Estimates from a network trained on simulations for possibly hypothetical materials.

monoclinic Ca-Pt-Au compound Ca8Pt2Au (space group Cm) by ML-r2SCAN -> resistivity ρ at 300 K 37.2 μΩ·cm
InxGa1−xAs (x = 0.875)–AlSb heterointerface, strained to InP0.1875Sb0.8125 (001) by ML-HSE06 + SOC (remark: this method failed a lab check) -> ΔEv (In0.875Ga0.125As relative to AlSb) 0.05 eV
triclinic ordered Ba0.5Ca0.5LuFeO4 (space group P-1), O-site Cl by ML-r²SCAN with HSE06 band edges (remark: further charges may be stable) -> donor level (0/+1) above Ev 3.28 eV
a-B0.6Sr0.4O0.79N0.34/GaN interface by ML-r²SCAN with hybrid band edges (remark: a learned potential made the glass; this method failed a lab check) -> conduction band offset (CBO, B0.6Sr0.4O0.79N0.34 relative to GaN) 2.34 eV
monoclinic strontium europium osmium oxide (Sr2EuOsO6) (space group P21/c), O diffusion via vacancies, ion charge: -2, path: the easiest by ML-r²SCAN on a learned potential's paths -> diffusion barrier 1.00 eV
Al(001) on Mo2B(101) (CuAl2 structure) by ML-r²SCAN+rVV10 (remark: this method failed a lab check) -> work of separation 3.95 J/m2
rhombohedral tantalum rhenium carbide (Ta2Re2C3) (space group R-3m), (10-14) face by ML-r2SCAN -> E_surf 2.13 J/m2
rhombohedral LiBa2AsO (space group R-3c) by ML-HSE06 -> electronic dielectric constant 6.39
orthorhombic Hg3Se2S (space group Imm2) by ML-r²SCAN+rVV10 -> plasma frequency 0.47 eV
a-Te58Ge21O11Si10 by ML-r²SCAN+rVV10 (remark: a learned potential made the glass) -> ρ 4.92 g/cc
Pt(110) [Fm-3m]/Ca2SnO4(010) [Pbam] interface by ML-r²SCAN+rVV10 (remark: this method failed a lab check) -> work of separation 2.03 J/m2
TiC contact on GaN(0001) by ML-r2SCAN -> specific interface energy γi -0.69 J/m2